Machine-learning estimates, not calculations

surrogate r2SCAN+rVV10 predicts that the ScNiSb(100)/Ba3P4(110) interface has a work of separation of 1.34 J/m².
surrogate r2SCAN+rVV10 gives Cmcm BaZnOS(110) on Pnnm OsSb2(010) a work of separation of 1.19 J/m².
surrogate r2SCAN+rVV10 gives Pna21 BiInO3(010) on R-3m B6As(10-11) a work of separation of 2.78 J/m².
surrogate r2SCAN+rVV10 predicts that the TiAl3(001)/Pt2Si(112) interface has a work of separation of 3.57 J/m².